Estimated by a model fitted to DFT

Crystal  Method  Work of interfacial separation [J/m2]
β-Ba2TiO4(010) grown on tetragonal BaTiO3(100)  estimated r2SCAN+rVV10  1.24
fcc Pt(111) grown on hexagonal HfB2(0001)  estimated r2SCAN+rVV10  6.33